Rough figures, taken from calculations and perturbed at random

| Crystal | Space group | Case | Functional | Remark | Binding energy associated with v_Hf(-2) + H_i(+1) → v_Hf–H_i(-1) [eV] |
|---|---|---|---|---|---|
| HfO2 | Pca21 | vacancy of Hf next to interstitial H | approximate HSE06 | v_Hf can rearrange into a lower defect | 2.29 |